Compound; Space group; System; Method; Surface energy [J/m²]
Tb2S; P-3m1; (0001) surface; ML-DFT (r2SCAN); 1.05
Sc2CO(100) surface; Fd-3m; -; ML-DFT (r2SCAN); 1.28